Estimates for ideal, clean interfaces

- cubic Nb3Al2C(100) covered by body-centered cubic Li(110): ML-estimated r²SCAN+rVV10 ideal work of separation 2.27 J m⁻²
- Co-terminated CoSi(111) with an AgMg(110) overlayer: ML-estimated r²SCAN+rVV10 (remark: this method has passed no lab check, and failed one on pairs that react) ideal work of separation 2.27 J m⁻²
- tetragonal HfH2(101) covered by orthorhombic Ta5B6(010): ML-estimated r²SCAN+rVV10 ideal work of separation 4.17 J m⁻²
- monoclinic ScAl3N4(010) [wurtzite (11-20)] covered by CsCl-type VTc(111): ML-estimated r²SCAN+rVV10 (remark: this method failed a lab check: work of separation) ideal work of separation 2.93 J m⁻²
- hexagonal CdS(11-20) covered by β-BiF3(100): ML-estimated r²SCAN+rVV10 ideal work of separation 0.49 J m⁻²
- orthorhombic SrCaGe(001) covered by CuAu-I-type MnPt(101): ML-estimated r²SCAN+rVV10 (remark: this method failed a lab check: work of separation) ideal work of separation 1.84 J m⁻²
- trirutile ZnSb2O6(101) covered by orthorhombic Ca2SnO4(010): ML-estimated r²SCAN+rVV10 ideal work of separation 1.26 J m⁻²
- rhombohedral NiCl2(0001) covered by cubic PrB6(111): ML-estimated r²SCAN+rVV10 (remark: this method failed a lab check: work of separation) ideal work of separation 0.37 J m⁻²
- I41md NbP(103) on I4/mmm In(110): ML-estimated r²SCAN+rVV10 ideal work of separation 1.41 J m⁻²
- orthorhombic Ru5Si3(010) covered by tetragonal CoPt(001): ML-estimated r²SCAN+rVV10 ideal work of separation 4.42 J m⁻²
- B2 LiTl(100) covered by hexagonal BaAg5(0001): ML-estimated r²SCAN+rVV10 ideal work of separation 1.38 J m⁻²
- L12 NbRh3(100) covered by cubic HfC(100): ML-estimated r²SCAN+rVV10 ideal work of separation 3.38 J m⁻²